Machine-learning estimates, not calculations

rutile tin(IV) oxide, Y_{Sn}-Sr_{Sn} pair; ML-estimated HSE06 hybrid DFT (remark: shallow levels aren't counted); transition level above valence band (-1/-2): 1.56 eV
bulk 2H-tungsten(IV) sulfide (P63/mmc), arsenic interstitial migration, q = +3; ML-HSE06 hybrid DFT; migration barrier: 1.45 eV
baddeleyite-type hafnium(IV) oxide, K_{i}-N_{O} pair; estimated HSE06 hybrid DFT (remark: shallow levels aren't counted); transition level above valence band (+6/+5): 0.43 eV
La2O3 (P-3m1), Be migration by the interstitial mechanism, hexagonal, charge 0; ML-estimated HSE06 hybrid DFT; migration barrier: 1.08 eV
gallium mononitride, Cr_{i}-P_{N} pair; estimated HSE06 hybrid DFT (remark: shallow levels aren't counted); transition level above valence band (+2/+1): 1.75 eV
monoclinic zirconium(IV) oxide, F_{O}-As_{O} pair; surrogate HSE06 hybrid DFT (remark: shallow levels aren't counted); transition level above valence band (+4/+3): 1.95 eV
α-quartz germanium(IV) oxide (P3121), Cr_{i}-V_{Ge} pair; ML-predicted HSE06 hybrid DFT; binding energy (positive if they attract) (v_Ge(-4) + Cr_i(+1) → v_Ge–Cr_i(-3)): 4.97 eV
sapphire (aluminum(III) oxide), Be_{Al}-As_{Al} pair; estimated HSE06 hybrid DFT; binding energy (positive if they attract) (As_Al(+2) + Be_Al(+1) → As_Al–Be_Al(+3)): -0.26 eV
α-quartz silicon(IV) oxide (P3221), lutetium interstitial migration, q = +3; surrogate r2SCAN meta-GGA; migration barrier: 0.73 eV
GaP (F-43m), Mn migration by the vacancy mechanism, zinc-blende, on Ga's site, paired with a vacancy of Ga, charge +1; ML-HSE06 hybrid DFT; migration barrier: 2.34 eV
cubic diindium trioxide, Ni_{i}-K_{In} pair; ML-estimated HSE06 hybrid DFT; binding energy (positive if they attract) (K_In(-2) + Ni_i(+2) → K_In–Ni_i(0)): 2.12 eV
4H-carborundum, O_{i}-Se_{Si} pair; estimated HSE06 hybrid DFT (remark: shallow levels aren't counted); transition level above valence band (+2/0): 1.31 eV
diamond cubic Si (Fd-3m), Se on Si's site next to interstitial Cr; ML-HSE06 hybrid DFT; binding energy (positive if they attract) (Se_Si(0) + Cr_i(+1) → Se_Si–Cr_i(+1)): 0.87 eV
hafnon (hafnium(IV) silicate), Re_{Hf}-La_{Si} pair; surrogate HSE06 hybrid DFT; binding energy (positive if they attract) (La_Si(-1) + Re_Hf(+2) → La_Si–Re_Hf(+1)): 1.35 eV
monoclinic gallium sesquioxide, C_{i}-F_{O} pair; estimated HSE06 hybrid DFT; binding energy (positive if they attract) (F_O(+1) + C_i(+2) → F_O–C_i(+3)): -0.73 eV
zinc-blende GaAs (F-43m), Al on Ga's site next to interstitial Be; ML-predicted HSE06 hybrid DFT; binding energy (positive if they attract) (Al_Ga(0) + Be_i(0) → Al_Ga–Be_i(0)): 0.15 eV
β-trisilicon tetranitride, Mg_{Si}-Ga_{Si} pair; surrogate HSE06 hybrid DFT; binding energy (positive if they attract) (Ga_Si(-1) + Mg_Si(0) → Ga_Si–Mg_Si(-1)): 0.39 eV
indium gallium zinc oxide (P2/m), V_{Ga}-Se_{O} pair, ordered mixed crystal; ML-predicted HSE06 hybrid DFT; binding energy (positive if they attract) (Fermi level at the conduction band's bottom): 0.92 eV
BeO (P63mc), W migration by the interstitial mechanism, wurtzite, charge 0; ML-estimated HSE06 hybrid DFT; migration barrier: 1.62 eV
ZnTe (F-43m), Mg on Zn's site next to interstitial Ni; ML-estimated HSE06 hybrid DFT; binding energy (positive if they attract) (Mg_Zn(0) + Ni_i(+1) → Mg_Zn–Ni_i(+1)): 0.13 eV